| crystal | symmetry | theory | result |
|---|---|---|---|
| PtPd2AuZn4 | Pmm2 | ML-DFT-r2SCAN | solar absorptance of an opaque sample 28.4 % |
| K2Rb2Cu3Ni3Te8 | P-1 | ML-DFT-r2SCAN | 13 component of the elastic stiffness tensor in Voigt notation 16 GPa |